These calculated values have been blurred a little, so none is exact

Within approximate HSE06, V$_{C}$–V$_{C}$ in 3C-silicon carbide [F$\bar{4}$3m, No. 216] is found to have a trap depth E$_c$ − E$_t$ (2+/1+) of 0.48 eV.

Within approximate HSE06, La$_{Hf}$–S$_{O}$ in m-hafnium oxide (remark: the host may rearrange around La_Hf–S_O(+7); La_Hf–S_O(+7) may not be converged; the host may rearrange around La_Hf(+1); the host may rearrange around S_O(+6); S_O(+6) may not be converged; a level of La_Hf–S_O may be missing) is found to have an association energy (positive if bound) for (La$_{Hf}$–S$_{O}$)$^{7+}$ from La$_{Hf}^{1+}$ + S$_{O}^{6+}$ of 1.41 eV.

Ca$_{Ga}$–V$_{Ga}$ in α-gallium nitride was studied in approximate HSE06 (remark: Ca_Ga–v_Ga(-4) may not be converged; Ca_Ga–v_Ga can rearrange into a lower defect), where its trap level E$_t$ − E$_v$ (3-/4-) equals 2.46 eV.